# Approximate values from a learned model for real and hypothetical materials (not first-principles results)

| crystal | symmetry | case | functional | remark | result |
|---|---|---|---|---|---|
| BaGe2(AsO4)2 | P21/c | N on Ge's site, in the growth that favours it most | ML-r2SCAN with HSE06 band edges | further charges may be stable | formation energy with the Fermi level at midgap 4.90 eV |
| calcium acetylide (CaC2) | P4_2/mnm, tetragonal | Al-for-C substitution | an ML model of the study of a defect (r2SCAN+rVV10, against HSE06's band edges) | further charges may be stable | formation energy of the defect with the Fermi level at mid-gap, under growth conditions that favour it 1.65 eV |
| SnV3O8 | P1, triclinic | - | ML-r2SCAN+U and HSE06 | - | total (electronic + ionic) dielectric constant 22.7 |
| Bi4VTe7 | P-3m1, trigonal | - | ML-r2SCAN meta-GGA | - | high-frequency relative permittivity 21.3 |
| Cu2Be2GeO5 | R-3m, rhombohedral | - | ML-r2SCAN meta-GGA | - | shear modulus of elasticity 89 GPa |
| double-layer CrO3 | - | - | ML-r2SCAN+rVV10 | this method failed a lab check | separation energy per unit area 0.283 J/m² |
| film of largely disordered MoNi on amorphous HfO2 | - | - | ML-r2SCAN meta-GGA | a learned potential made the glass; this method failed a lab check | EWF 4.18 eV |
| Ba2AlSbO6 | C2/m | O vacancy | ML-DD-RSH-CAM | further charges may be stable | trap level Et − Ev (0/-) 5.22 eV |